Estimates for ideal, clean interfaces

| Crystal | Functional | Remark | W_sep [J m⁻²] |
|---|---|---|---|
| hexagonal TiB2(10-11)/cubic TiNiSn(110) | surrogate r2SCAN+rVV10 | this method failed a lab check: work of separation | 3.42 |
| P63/mmc Ho(10-10) on Pm-3m TiTc(100) | surrogate r2SCAN+rVV10 | - | 4.06 |
| hexagonal Hf(0001)/hexagonal Hf5Al3N(0001) | surrogate r2SCAN+rVV10 | - | 4.22 |
| hexagonal Ru(10-11)/MAX-phase Ti2AlN(0001) | surrogate r2SCAN+rVV10 | - | 6.37 |
| trigonal PtSe2(0001)/orthorhombic CaTi2O4(001) | surrogate r2SCAN+rVV10 | - | 1.29 |
| orthorhombic La3TaO7(100)/tetragonal Cu2HgGeS4(001) | surrogate r2SCAN+rVV10 | - | 1 |
| cubic MgPd(111)/orthorhombic Nb2B3(010) | surrogate r2SCAN+rVV10 | - | 3.39 |
| bcc V(110)/orthorhombic YGe(010) | surrogate r2SCAN+rVV10 | - | 3.5 |
| Fd-3m C(111) on Cmcm YBO3(100) | surrogate r2SCAN+rVV10 | - | 1.1 |
| hexagonal Ti(10-11)/orthorhombic Sr2Ge(100) | surrogate r2SCAN+rVV10 | this method failed a lab check: work of separation | 1.68 |
| orthorhombic CoGe2(110)/hexagonal Mg(0001) | surrogate r2SCAN+rVV10 | - | 2.05 |
| orthorhombic Sb2Se3(101)/rhombohedral KTbS2(10-14) | surrogate r2SCAN+rVV10 | - | 0.36 |